Machine-learning estimates for materials that may not exist (not first-principles results)

Compound & Functional & Remark & Electron barrier from the first layer into the second [eV] \\
\hline
junction between Zn0.3125Cd0.6875Se and In0.25Ga0.75As0.75Sb0.25, pseudomorphic on GaAs(001) & ML-HSE06 with spin–orbit coupling & this method failed a lab check & 0.27 \\
junction between In0.875Al0.125As0.0625P0.9375 and In0.1875Al0.375Ga0.4375As0.75Sb0.25, pseudomorphic on InP(001) & ML-HSE06 with spin–orbit coupling & this method failed a lab check & 0.15 \\
junction between In0.125Al0.875P and AlAs0.5P0.5, pseudomorphic on GaP(001) & ML-HSE06 with spin–orbit coupling & this method failed a lab check & 0.00 \\
junction between Si0.4375Ge0.5625 and Si0.90625Ge0.09375, pseudomorphic on Si0.9375Sn0.0625(001) & ML-HSE06 with spin–orbit coupling & this method failed a lab check & -0.33 \\
junction between In0.1875Al0.8125P and In0.875Al0.125As0.125P0.875, pseudomorphic on AlAs0.77Sb0.23(110) & ML-HSE06 with spin–orbit coupling & this method failed a lab check & 0.00 \\
junction between GaAs0.0625Sb0.9375 and CdS0.8125Se0.0625Te0.125, pseudomorphic on GaAs0.625Sb0.375(110) & ML-HSE06 with spin–orbit coupling & this method failed a lab check & -0.56 \\
junction between In0.25Ga0.75As0.375Sb0.625 and In0.0625Al0.5Ga0.4375Sb, pseudomorphic on GaSb(110) & ML-HSE06 with spin–orbit coupling & this method failed a lab check & 0.89 \\
junction between Al0.8125Ga0.1875As and Al0.5625Ga0.4375As0.5625P0.4375, pseudomorphic on GaAs(001) & ML-HSE06 with spin–orbit coupling & this method failed a lab check & -0.08 \\
junction between Zn0.9375Cd0.0625S0.375Te0.625 and In0.375Ga0.625As0.25P0.75, pseudomorphic on GaAs(001) & ML-HSE06 with spin–orbit coupling & this method failed a lab check & -0.31 \\
InAs0.1875P0.8125/In0.5625Al0.4375As0.9375Sb0.0625 on InP(001) & ML-HSE06 with spin–orbit coupling & this method failed a lab check & 0.20 \\
junction between In0.9375Ga0.0625As0.5P0.5 and In0.875Ga0.125P, pseudomorphic on In0.375Ga0.625As(001) & ML-HSE06 with spin–orbit coupling & this method failed a lab check & 0.26 \\
junction between GaSb and In0.75Al0.25As0.9375P0.0625, pseudomorphic on GaAs0.375P0.625(001) & ML-HSE06 with spin–orbit coupling & this method failed a lab check & -0.24 \\
junction between In0.3125Ga0.6875As and In0.375Al0.5Ga0.125As, pseudomorphic on GaAs(001) & ML-HSE06 with spin–orbit coupling & this method failed a lab check & 0.44 \\
In0.0625Al0.9375As0.0625P0.9375/GaAs0.3125P0.6875 on GaAs(001) & ML-HSE06 with spin–orbit coupling & this method failed a lab check & 0.41 \\
junction between MgS0.3125Se0.6875 and Hg0.0625Mg0.9375S0.5625Te0.4375, pseudomorphic on InP(001) & ML-HSE06 with spin–orbit coupling & this method failed a lab check & -0.08 \\
junction between ZnSe and Si0.6875Ge0.28125Sn0.03125, pseudomorphic on Si0.9375Ge0.0625(001) & ML-HSE06 with spin–orbit coupling & this method failed a lab check & -0.19 \\
junction between In0.0625Al0.9375P0.9375Sb0.0625 and In0.3125Ga0.6875P, pseudomorphic on Si0.3125Ge0.6875(001) & ML-HSE06 with spin–orbit coupling & this method failed a lab check & 0.47 \\
junction between Cd0.25Zn0.75O and In0.125Ga0.875N, pseudomorphic on GaN(0001) & ML-HSE06 with spin–orbit coupling & this method failed a lab check & 0.55 \\
Al0.6875Ga0.3125As0.25Sb0.75/In0.25Al0.75As0.25Sb0.75 on InAs(001) & ML-HSE06 with spin–orbit coupling & this method failed a lab check & 0.07 \\
junction between Si0.125Ge0.875 and GaAs0.75Sb0.25, pseudomorphic on GaAs(001) & ML-HSE06 with spin–orbit coupling & this method failed a lab check & -0.01 \\
junction between ZnS0.3125Se0.6875 and Al0.8125Ga0.1875As0.5P0.5, pseudomorphic on Zn0.6875Cd0.3125S(110) & ML-HSE06 with spin–orbit coupling & this method failed a lab check & -0.11 \\
junction between Hg0.5Zn0.5S0.625Te0.375 and InP, pseudomorphic on InP(001) & ML-HSE06 with spin–orbit coupling & this method failed a lab check & 0.36 \\
junction between ZnSe0.6875Te0.3125 and AlAs, pseudomorphic on Al0.75Ga0.25As(001) & ML-HSE06 with spin–orbit coupling & this method failed a lab check & 0.04 \\
junction between InP and Hg0.5625Mg0.4375S, pseudomorphic on GaAs(001) & ML-HSE06 with spin–orbit coupling & this method failed a lab check & -0.53 \\
junction between InAs and InAs0.75P0.25, pseudomorphic on InP(110) & ML-HSE06 with spin–orbit coupling & this method failed a lab check & 0.11 \\
GaAs0.9375P0.0625/ZnS on Ge(001) & ML-HSE06 with spin–orbit coupling & this method failed a lab check & 0.07 \\
InAs/In0.1875Al0.25Ga0.5625As0.3125Sb0.6875 on Al0.875Ga0.125Sb(001) & ML-HSE06 with spin–orbit coupling & this method failed a lab check & 0.75 \\
junction between In0.9375Al0.0625As0.9375Sb0.0625 and Al0.875Ga0.125As0.0625Sb0.9375, pseudomorphic on In0.25Ga0.75As(001) & ML-HSE06 with spin–orbit coupling & this method failed a lab check & 0.77 \\
In0.875Al0.125As0.125P0.875/InAs on GaSb(001) & ML-HSE06 with spin–orbit coupling & this method failed a lab check & -0.55 \\
junction between InP and In0.5Al0.5As0.0625P0.9375, pseudomorphic on GaAs0.0625Sb0.9375(001) & ML-HSE06 with spin–orbit coupling & this method failed a lab check & 0.34 \\
junction between In0.75Al0.25As0.1875P0.8125 and Hg0.375Mg0.625S0.625Se0.375, pseudomorphic on ZnSe0.75Te0.25(110) & ML-HSE06 with spin–orbit coupling & this method failed a lab check & -0.49 \\
GaP0.3125Sb0.6875/In0.6875Al0.1875Ga0.125As0.8125Sb0.1875 on GaAs(001) & ML-HSE06 with spin–orbit coupling & this method failed a lab check & -0.49 \\